| formula | space group | functional | remark | highest optical phonon frequency at Γ [cm^-1] |
|---|---|---|---|---|
| FrVSnBr6 | R-3 | ML-r2SCAN+U+rVV10 | without LO-TO splitting | 225 |
| Sr14V7NiGe7O44 | Pmma | ML-r2SCAN+U | without LO-TO splitting | 854 |
| Ba2TeSe2 | I4/mmm | ML-r2SCAN+rVV10 | without LO-TO splitting | 173 |
| CaCl2·Li2O | Pnma | ML-r2SCAN meta-GGA | without LO-TO splitting | 630 |
| NaPbBr2Cl | P1 | ML-HSEsol | without LO-TO splitting | 205 |
| GaAsSe | Pnma | ML-r2SCAN meta-GGA | without LO-TO splitting | 301 |
| BaAu2Se4 | Cccm | ML-r2SCAN+rVV10 | without LO-TO splitting | 236 |
| CdTaF6 | R-3 | ML-r2SCAN meta-GGA | without LO-TO splitting | 640 |
| MgCl2 | Fd-3m | ML-PBE0 | without LO-TO splitting | 330 |
| VOCl | Pmmn | ML-r2SCAN+U+rVV10 | without LO-TO splitting | 624 |
| BaGe4O9 | Pmna | ML-r2SCANh | without LO-TO splitting | 947 |
| TlHClF | Ima2 | ML-PBEsol+U | without LO-TO splitting | 2747 |
| BaLa2F8 | C2/m | ML-r2SCAN0 | without LO-TO splitting | 427 |
| BaYAlO4 | Pnma | ML-HSE06 hybrid DFT | without LO-TO splitting | 836 |
| Cs3Mg2Cl9 | P6_3/mmc | ML-r2SCAN+U+rVV10 | without LO-TO splitting | 375 |
| Be2HgS3 | F-43m | ML-r2SCAN meta-GGA | without LO-TO splitting | 566 |
| Ge2C | P4_32_12 | ML-r2SCANh | without LO-TO splitting | 762 |
| SnB4S7 | Pmn2_1 | ML-r2SCAN meta-GGA | without LO-TO splitting | 781 |
| ZnMo2O7 | P2_1 | ML-r2SCANh | without LO-TO splitting | 1033 |
| MgSe | Cmcm | ML-r2SCAN+rVV10 | without LO-TO splitting | 310 |
| BaWO4 | Pnna | ML-r2SCAN+U | without LO-TO splitting | 927 |
| MnP4O12 | Pbcn | ML-r2SCAN+U | without LO-TO splitting | 1364 |
| MgCo(SeO3)2 | Pnma | ML-r2SCAN+U | without LO-TO splitting | 861 |
| Sc4In2O9 | P-1 | ML-r2SCANh | without LO-TO splitting | 694 |